# Predictions of a model fitted to DFT for known or invented materials (not simulated directly)

ML-r²SCAN with HSE06 band edges run on InP (100) covered by GdB6 (remark: this method failed a lab check; 4f levels left out) finished: Φ_Bp = 1.23 eV
ML-r²SCAN with HSE06 band edges run on InAlP2 (001) covered by WIr (remark: this method failed a lab check) finished: Φ_Bp = 1.14 eV
ML-r²SCAN with HSE06 band edges run on Pd2As on H-terminated diamond(110) (remark: this method failed a lab check) finished: Φ_Bp = 0.34 eV
ML-r²SCAN with HSE06 band edges run on AlGaSb2 (110) covered by TiC (remark: this method failed a lab check) finished: Φ_Bp = 0.52 eV
ML-r²SCAN with HSE06 band edges run on 4H-SiC (0001) covered by MoP (remark: this method failed a lab check) finished: Φ_Bp = 2.09 eV
ML-r²SCAN with HSE06 band edges run on GaAs (110) covered by LaZn5 (remark: this method failed a lab check) finished: Φ_Bp = 0.67 eV
ML-r²SCAN with HSE06 band edges run on Pd2As on Ge(111) (remark: this method failed a lab check) finished: Φ_Bp = -0.01 eV
ML-r²SCAN with HSE06 band edges run on HfSn on β-Ga2O3(001) (remark: this method failed a lab check) finished: Φ_Bp = 4.32 eV
ML-r²SCAN with HSE06 band edges run on AlN (0001) covered by Lu3Si5 (remark: this method failed a lab check) finished: Φ_Bp = 3.16 eV
ML-r²SCAN with HSE06 band edges run on GaAs (110) covered by ScCu (remark: this method failed a lab check) finished: Φ_Bp = 0.83 eV
ML-r²SCAN with HSE06 band edges run on H-terminated diamond (111) covered by TaTe2 (remark: this method failed a lab check) finished: Φ_Bp = 0.62 eV
ML-r²SCAN with HSE06 band edges run on 6H-SiC (000-1) covered by Au3In (remark: this method failed a lab check) finished: Φ_Bp = 1.21 eV
ML-r²SCAN with HSE06 band edges run on diamond (110) covered by Zr3Cu4Si2 (remark: this method failed a lab check) finished: Φ_Bp = 1.08 eV
ML-r²SCAN with HSE06 band edges run on LaSn3 on 3C-SiC(001) (remark: this method failed a lab check) finished: Φ_Bp = 1.82 eV
ML-r²SCAN with HSE06 band edges run on ZnO (10-10) covered by LaRu2 (remark: this method failed a lab check) finished: Φ_Bp = 2.83 eV
ML-r²SCAN with HSE06 band edges run on β-Ga2O3 (100) covered by V3Si (remark: this method failed a lab check) finished: Φ_Bp = 4.00 eV